* hexagonal Zn₃GaAl intermetallic in P6₃mc, (10-10) surface plane: ML-RPBE carbon adsorption energy calculated with the RPBE functional 3.49 eV
* (100)-oriented triclinic C₂₃H₁₄O₃ surface in P-1: ML-RPBE hydrogen adsorption energy calculated with the RPBE functional 0.33 eV
* LaRhSb3 in I4mm, (100) surface: an ML model of the study of adsorption in HSE06+D4 (starting from r2SCAN's structures) HSE06+D4 adsorption energy of hydrogen -0.24 eV
* monoclinic cesium vanadium sulfide (CsV₅S₈) in Cm, (021) surface plane: ML-r2SCAN r²SCAN adsorption energy of H 0.26 eV
* rhombohedral platinum tin telluride (Pt₁₄SnTe₁₃) in R3, (0001) surface plane: ML-RPBE hydrogen adsorption energy calculated with the RPBE functional -0.09 eV
* Co12As4S13 in I-43m, (110) surface: ML-r2SCAN r²SCAN adsorption energy of H -0.35 eV
* (11-20)-oriented rhombohedral Ga₂AsP surface in R3m: an ML model of the study of adsorption in HSE06+D4 (starting from r2SCAN+rVV10's structures) adsorption energy E_ads of CO calculated using HSE06 with the D4 dispersion correction -0.47 eV
* hexagonal molybdenum cadmium carbide (Mo₈Cd₃C₇) in P-6m2, (30-31) surface plane: ML-RPBE adsorption energy of CO calculated with the RPBE functional -1.42 eV
* hexagonal CaCuZn₄ intermetallic in P-6m2, (50-52) surface plane: ML-RPBE oxygen adsorption energy calculated with the RPBE functional -1.10 eV
* tetragonal calcium thorium germanide (CaTh₄Ge₅) in I4/m, (210) surface plane: ML-RPBE adsorption energy of OH calculated with the RPBE functional -1.34 eV
* orthorhombic yttrium indium oxide (Y₃InO₆) in Pcca, (011) surface plane: ML-BEEF-vdW, on RPBE's structures BEEF-vdW hydrogen adsorption energy E_ads -0.04 eV
* rhombohedral titanium copper carbide (Ti₉Cu₂C₈) in R-3m, (01-18) surface plane: ML-RPBE hydrogen adsorption energy calculated with the RPBE functional -0.84 eV